Surrogate-model predictions

estimated DFT-HSE06 run on B1 MgO, nitrogen–zinc defect pair (N_{O}–Zn_{Mg}) finished: E_b (N_{O}^{0} + Zn_{Mg}^{0} -> (N_{O}-Zn_{Mg})^{0}, energy cost of separating the pair) = 0.43 eV
ML-predicted DFT-HSE06 run on zinc-blende InP, lanthanum–lanthanum defect pair (La_{In}–La_{In}) finished: E_b (neutral pair from neutral constituents, energy cost of separating the pair) = -0.07 eV
estimated DFT-HSE06 run on sinoite (Si2N2O), beryllium–copper defect pair (Be_{i}–Cu_{i}) finished: E_b (Be_{i}^{0} + Cu_{i}^{-} -> (Be_{i}-Cu_{i})^{-}, energy cost of separating the pair) = 0.93 eV
ML-DFT-HSE06 run on antiferrodistortive TiSrO3, boron–vacancy defect pair (B_{Sr}–V_{O}) finished: E_b (B_{Sr}^{-} + V_{O}^{2+} -> (B_{Sr}-V_{O})^{+}, energy cost of separating the pair) = 0.44 eV